Machine-learning estimates.

compound & functional & remark & electron injection barrier [eV] \\
\hline
zirconium disulfide monolayer/palladium(110) & ML-r2SCAN+rVV10 with HSE06 band edges & this method failed a lab check & 0.61 \\
phosphorene monolayer/1T-TaS$_{2}$ & ML-r2SCAN+rVV10 with HSE06 band edges & this method failed a lab check & 1.18 \\